Machine-learning estimates, not calculations

According to ML-estimated r2SCAN+rVV10, aluminum phosphide (110) [F-43m] with a Mo3Ge(110) [Pm-3n] overlayer (remark: this method failed a lab check: work of separation) has a work of separation (WoS) of 2.75 J m⁻². At the ML-estimated r2SCAN+rVV10 level, Cmcm ZrSi2(001) on P-3m1 CaMg2As2(0001) (remark: this method failed a lab check: work of separation) shows a work of separation (WoS) of 0.96 J m⁻². According to ML-estimated r2SCAN+rVV10, La2Pd2O5(100) [P42/m] with a zirconium(0001) [P63/mmc] overlayer (remark: this method failed a lab check: work of separation) has a work of separation (WoS) of 4.63 J m⁻². At the ML-estimated r2SCAN+rVV10 level, cadmium sulfide (0001)A [P63mc] with an antimony telluride (0001) [R-3m] overlayer shows a work of separation (WoS) of 0.24 J m⁻². According to ML-estimated r2SCAN+rVV10, nickel subsulfide (10-11) [R32] with a tantalum nitride (100) [Fm-3m] overlayer has a work of separation (WoS) of 1.88 J m⁻². At the ML-estimated r2SCAN+rVV10 level, chromium tetraboride (001) [Pnnm] with an YbIn(111) [Pm-3m] overlayer shows a work of separation (WoS) of 2.75 J m⁻². At the ML-estimated r2SCAN+rVV10 level, SrSn2As2(0001) [R-3m] with a Pd5B2(100) [C2/c] overlayer shows a work of separation (WoS) of 1.79 J m⁻². According to ML-estimated r2SCAN+rVV10, silver(111) in contact with lithium carbonate (001) (remark: this method failed a lab check: a work of adhesion's change between two substrates) has an interfacial cleavage energy of 0.42 J m⁻². According to ML-estimated r2SCAN+rVV10, tin selenide (010) [Cmcm] with a palladium silicide (10-10) [P-62m] overlayer (remark: this method failed a lab check: work of separation) has a work of separation (WoS) of 1.2 J m⁻². At the ML-estimated r2SCAN+rVV10 level, germanium(100) [Fd-3m] with a Nb2B3(010) [Cmcm] overlayer (remark: this method failed a lab check: work of separation) shows a work of separation (WoS) of 2.89 J m⁻². At the ML-estimated r2SCAN+rVV10 level, hafnium dihydride (101) [I4/mmm] with an aluminum(100) [Fm-3m] overlayer shows a work of separation (WoS) of 2.21 J m⁻². According to ML-estimated r2SCAN+rVV10, magnesium telluride (11-20) [P63mc] with an yttrium dodecaboride (110) [Fm-3m] overlayer (remark: this method failed a lab check: work of separation) has a work of separation (WoS) of 1.25 J m⁻². According to ML-estimated r2SCAN+rVV10, SrHg(100) [Pm-3m] with an yttrium disilicide (101) [I41/amd] overlayer has a work of separation (WoS) of 1.74 J m⁻². At the ML-estimated r2SCAN+rVV10 level, silicon carbide (110) [F-43m] with a rubidium calcium fluoride (100) [Pm-3m] overlayer shows a work of separation (WoS) of 1.46 J m⁻². At the ML-estimated r2SCAN+rVV10 level, beryllium fluoride (10-11) [P3121] with a neodymium monotelluride (100) [Fm-3m] overlayer (remark: this method failed a lab check: work of separation) shows a work of separation (WoS) of 0.73 J m⁻². According to ML-estimated r2SCAN+rVV10, yttrium disilicide (001) [I41/amd] with a rhodium monotelluride (10-10) [P63/mmc] overlayer has a work of separation (WoS) of 1.64 J m⁻².